Machine-learning estimates, not calculations

formula	space group	system	theory	migration barrier [eV]
monoclinic HfO₂	#14	diffusion of O-site Si via O vacancies, neutral charge state	ML-predicted r²SCAN	2.86